The numbers that follow are not calculations or measurements: all are machine-learned estimates of what the specified method would give. Some random noise has been added.

Applied to a single Cu atom replacing Ge next to C at an interstitial site in SiGe (remark: all defects neutral), estimated HSE06 gives the binding energy as 1.9 eV.
Applied to Ti at an interstitial site and Si at a site normally held by Ge side by side in germanium, estimated HSE06 gives the pair binding strength (energy by which the neutral pair lies below its separate neutral constituents) as about 0.2 eV.
Checked the estimated HSE06 total binding energy (neutral cluster relative to all its separate neutral parts, positive if bound) for a cluster of three Sb and one Mg substituted next to a vacancy in silicon and got 6.8 eV.
The estimated HSE06 total vacancy-dopant binding energy for a dopant-vacancy complex of composition As3SnV in silicon (remark: all defects neutral) is about 5.5 eV.
Estimated HSE06 puts the binding energy (cost of moving the two defects far apart, all species neutral) for a pair of adjacent defects in SiGe (F-43m) comprising Br at a site normally held by Ge and the As-on-Si substitution at about 1.5 eV.
If you need the interstitial trapping energy (energy before capture minus energy after, neutral charge states throughout) for Si containing interstitial Cr attached to the CV complex, estimated HSE06 gives 4.2 eV.
Question: For SiGe containing an interstitial F atom and the Se_Ge substitutional defect as nearest neighbours, what is the binding energy (cost of moving the two defects far apart, all species neutral) in estimated HSE06? Answer: 1.9 eV.
With the estimated HSE06 functional, the association energy (energy released on pairing, with all species neutral) for one Se atom in place of a host Si atom directly beside O substituting for Si in silicon works out to 2.67 eV.
Using estimated HSE06, we find that the trap binding energy (last interstitial only, all species neutral, positive if trapped) for Pd at an interstitial site held at the vacancy-centred Se2V cluster in germanium is 2.0 eV.
Using estimated HSE06, we find that the binding energy (energy released when two neutral defects form a neutral pair) for the 1NN complex of B on a host lattice site with the Pt_i defect in Ge (Fd-3m) is 1.07 eV.
This section concerns an extra Mo atom between lattice sites trapped by the In4V cluster in germanium, whose trapping energy (energy released when the neutral cluster binds one more neutral interstitial) in estimated HSE06 is 1.6 eV.
